Rough figures, taken from calculations and perturbed at random

| Formula | Space group | System | Method | Ε(0/-1) referenced to the valence band edge [eV] |
|---|---|---|---|---|
| monoclinic HfO2 | P21/c | Nb in place of one Hf atom | approximate HSE06 | 4.56 |